Values estimated by a neural network for known or invented materials (not first-principles results):

compound	space group	case	functional	remark	result
Fr2RbV4Mo2Au12	Amm2	-	ML-r2SCAN	-	B0 47 GPa
PtSi2Pb2	P2_1/c	-	ML-r2SCAN	-	modulus of rigidity 24 GPa
RbHoSe2(0001)/CuGaSe2(101) junction	-	-	ML-r2SCAN+rVV10 with HSE06 band edges	4f levels left out	valence band step from the substrate to the film 1.2 eV
SrBiO2Br	Cmcm	nickel incorporated on the bismuth sublattice	ML-HSE06	further charges may be stable	ε(0/+1) − Ev 0.1 eV